Estimates, from a fitted model

# ML-estimated forbidden gap [electron volts]
ZnAs$_{0.4}$GeSb$_{1.6}$ | 0.56
Ag$_{6}$WSnS$_{8}$ (silver tungsten tin sulfide) | 1.6
Na2.7Cu0.3AgSn3Se8 | 1.6
SrZn$_{2}$N$_{1.92}$C$_{0.08}$ | 1.6
SrAs$_{3}$ (strontium arsenide) | 0.73
KB$_{3}$(ClO$_{2}$)$_{2}$ | 7.4
RuIr$_{3}$S$_{8}$ (ruthenium iridium sulfide) | 0.78
Sr2Pb1.92Zn0.08DyCu3O8 | 1.4